# Predictions of a model fitted to DFT for possibly hypothetical materials

La2Y4Fe2Sn (space group P3m1) by ML-DFT (PBEsol) => bulk modulus 53 GPa
HfTi₄S₈ (space group R3̄m) by ML-DFT (r2SCAN) => bulk modulus 74 GPa
InCuRe2O8 (space group P-1) by ML-r2SCAN+U => bulk modulus 70 GPa
CoRh3Be5 (space group P-31m) by ML-DFT (r2SCAN) => bulk modulus 204 GPa